Learned estimates of DFT results for materials that may not exist (not first-principles results)

We ran ML-DD-RSH-CAM on the Sb_Te defect in SrNdSbTe in R3m (remark: further charges may be stable; 4f levels left out) and found that its (0/-1) thermodynamic transition level above the valence band edge is 0.0 eV.
When dysprosium at the silver position in Ag$_{2}$SO$_{3}$ in P2$_{1}$/c, No. 14 is calculated with ML-HSE06 (remark: further charges may be stable; 4f levels left out), the (0/-1) thermodynamic transition level above the valence band edge is 2.7 eV.
We ran ML-r²SCAN+rVV10 with HSE06 band edges on Se on I's site in ReI3 in P21/m (remark: further charges may be stable) and found that its (0/-1) thermodynamic transition level above the valence band edge is 1.0 eV.
When the Mg_Al defect in CuAlCl4 in P-42c is calculated with ML-r²SCAN with HSE06 band edges (remark: further charges may be stable), the (0/-1) thermodynamic transition level above the valence band edge is 1.5 eV.
We ran ML-PBE0 on the Na_Ca defect in CaF2 in Fm-3m (remark: further charges may be stable) and found that its (0/-1) thermodynamic transition level above the valence band edge is 2.2 eV.
When the V_Mo defect in KMoTe2 in P-1 is calculated with ML-HSE06 (remark: further charges may be stable), the (0/-1) thermodynamic transition level above the valence band edge is 0.6 eV.
When the O_Cl defect in KTl2BiCl6 in R3 is calculated with ML-HSE06 (remark: further charges may be stable), the (0/-1) thermodynamic transition level above the valence band edge is 1.3 eV.
We ran ML-r²SCAN with HSE06 band edges on the V_Zr defect in Mg2ZrO4 in P4122 (remark: further charges may be stable) and found that its (0/-1) thermodynamic transition level above the valence band edge is 1.9 eV.
When the Al_Sn defect in stannite Ag2CdSnS4 is calculated with ML-DD-RSH-CAM (remark: further charges may be stable), the (0/-1) thermodynamic transition level above the valence band edge is 0.2 eV.
When Al on La's site in SrLaAgSe2S in Cmcm is calculated with ML-r²SCAN+rVV10 with HSE06 band edges (remark: further charges may be stable), the (0/-1) thermodynamic transition level above the valence band edge is 2.2 eV.
When the Sn_Bi defect in Ba2LaBiO6 in C2/m is calculated with ML-r²SCAN with HSE06 band edges (remark: further charges may be stable), the (0/-1) thermodynamic transition level above the valence band edge is 1.1 eV.
When the O_F defect in AgC6F5 in Cmcm is calculated with ML-HSE06 (remark: further charges may be stable), the (0/-1) thermodynamic transition level above the valence band edge is 1.9 eV.